| formula | space group | system | method | remark | result |
|---|---|---|---|---|---|
| glassy As$_{36}$Sb$_{45}$Se$_{19}$ | - | - | ML-r2SCAN with HSE06's shift | a learned potential made the glass; this method failed a lab check | estimated Tauc gap 0.41 eV |
| amorphous SiO$_2$/HfO$_2$ interface modified by an oxide layer of 75 at.% In and 25 at.% Sr on a cation basis | - | - | ML-r2SCAN meta-GGA | a learned potential made the glass; this method failed a lab check; the HfO2 is largely crystalline | change in threshold voltage -0.513 V |
| Sc$_6$CoYb$_2$ | #160 | - | ML-r2SCAN meta-GGA | - | B$_0$ 49.6 GPa |
| SrZnMnF7 | P21/c | (10-1) surface | ML-BEEF-vdW, on RPBE's structures | - | energy of adsorption E$_{ad}$ of carbon at the BEEF-vdW level 4.64 eV |
| CaTiO$_3$(001) [Pnma]/AlInP$_2$(112) [P-4m2] [zincblende (110)] interface | - | - | ML-r2SCAN+rVV10 with HSE06 band edges | - | valence band offset E$_v$(CaTiO$_3$) − E$_v$(AlInP$_2$) -3.34 eV |
| Zn2GaCo14CuAu | Cmce | - | ML-r2SCAN meta-GGA | - | E$_{form}$ 0.04 eV atom⁻¹ |
| Na2BaNiH8 | P-3m1 | (01-13) surface | ML-r2SCAN+rVV10 | - | ionisation energy 4.31 eV |
| RhGe$_2$ | #225 | (110) slab | ML-r2SCAN meta-GGA | - | WF 4.70 eV |
| Al$_3$Ni$_4$SnPd$_{24}$ | #2 | neutral palladium vacancy defect, palladium-rich environment | ML-r2SCAN meta-GGA | - | E$_f$ 0.96 eV |
| K$_2$Hf(BO$_3$)$_2$ | #166 | - | ML-r2SCAN meta-GGA | - | G 40.5 GPa |
| amorphous S65Y28Sc7 oxynitride with 21% N | - | - | ML-r2SCAN meta-GGA | a learned potential made the glass | estimated band gap E$_g$ including band-tail states 3.34 eV |
| EuSi2 on N-terminated diamond(110) | - | - | ML-r2SCAN meta-GGA | - | interface energy per unit area 4.64 J m⁻² |
| Sr$_3$Hg$_2$As$_4$ | #12 | - | ML-r2SCAN+rVV10 | - | B$_0$ 48.3 GPa |
| Zn$_2$Nb$_2$Se$_5$ | #155 | - | ML-r2SCAN+rVV10 | - | estimated band gap E$_g$ 0.00 eV |
| F$_8$H$_{10}$N$_4$OS$_2$ | #4 | - | ML-r2SCAN+rVV10 | - | hole effective mass 16.4 mₑ |
| Cu2PdTiS4 | I-42m | - | ML-r2SCAN meta-GGA | - | G 15.3 GPa |
| glassy Si$_{0.9}$Sr$_{0.1}$O$_{1.629}$N$_{0.181}$ | - | - | ML-r2SCAN meta-GGA | a learned potential made the glass | energy of formation -2.72 eV atom⁻¹ |
| In$_3$BiPdSeS$_5$ | #1 | - | ML-r2SCAN+rVV10 | - | B$_0$ 41.4 GPa |
| Ni2Co2SeS7 | P1 | (100) surface | ML-BEEF-vdW, on RPBE's structures | - | ΔE_HCOO* (BEEF-vdW) -0.47 eV |
| ZrSc$_7$Pb$_4$C$_4$ | #194 | - | ML-r2SCAN meta-GGA | - | electrical resistivity at 300 K 20.5 μΩ·cm |
| LaPd3 on AlSb(001) | - | - | ML-r2SCAN meta-GGA | - | interface energy per unit area -0.20 J m⁻² |
| AcMgSi | #62 | (210) slab | ML-r2SCAN meta-GGA | - | specific surface energy 0.81 J m⁻² |
| monolayer SnS2 on Zn(10-10) | - | - | ML-r2SCAN+rVV10 | - | unrelaxed work of separation W$_{sep}$ 0.54 J m⁻² |
| GaSi$_3$N | #9 | neutral nitrogen vacancy defect, nitrogen-rich environment | ML-r2SCAN meta-GGA | - | E$_f$ 3.84 eV |